Estimates for ideal, clean interfaces

W(110) [Im-3m] deposited on BaSb$_2$O$_6$(10-11) [P-31m] was studied in ML-r2SCAN+rVV10 (remark: this method failed a lab check: work of separation), where its interface separation energy equals 2.4 J/m^2.
Within ML-r2SCAN+rVV10, KBr(110) [Fm-3m] deposited on Na$_2$O(110) [Fm-3m] is found to have an interface separation energy of 0.5 J/m^2.